Estimates, from a fitted model

compound | ML-estimated atomic volume [Å³ per atom]
Pr2Au5Cl21: 28
LuSiRu: 17.0
Na6CdSe4: 26
YbPt2Si2: 16.8
BaSiMn: 26
GeICl: 30
SbI0.95Br0.05Cl2F6: 20
Nb3S10Br3: 24
HfCa(NH3)2(BH4)3: 9.4
C7H5BrO2S: 12.4
LiScV2O7 [C2]: 12.8
Cr2VSe0.1Te3.9: 23
YIn2: 25
In2Cu7Br8: 25
TiAsH5NO4F: 9.8
K2NdReSe2O12: 15.5
NaHfCuF7: 13.1
Na6YbB3O9: 11.9
KPrV4O12: 14.9
MgSn4: 26
HoSn3Cl4: 28
SePdS3: 23
Al3Rh5: 13.4
PtCrS: 15.8